compound  space group  system  theory  result
tetragonal LiTi4  I41/amd  -  ML-r2SCAN+rVV10  net moment 0.000 μB per atom
orthorhombic LaRhIrAl5  Imm2  -  ML-r2SCAN meta-GGA  reflectance (550 nm) 52.3 %
Ra3SrPd3PbO8  Pnma  at 300 K  ML-r2SCAN meta-GGA  lattice thermal conductivity in 100 nm grains 1.39 W/(m K)
tetragonal Ru6Mg2C  P4/mmm  -  ML-r2SCAN meta-GGA  permittivity at 633 nm (ε2) 27.2
K2As2O7  C2/c  -  ML-r2SCAN meta-GGA  gap slope with pressure 32 meV/GPa
VFe2Mo2PO10  P-1  at 300 K  ML-r2SCAN meta-GGA  lattice thermal conductivity in 100 nm grains 2.22 W/(m K)
EuCuF5  C2/c  -  ML-HSE06 hybrid DFT  electronic polarisability 7.5 Å³ per formula unit
tetragonal CsCl3O8  P-4  -  ML-r2SCAN meta-GGA  strongest infrared line 1017 cm-1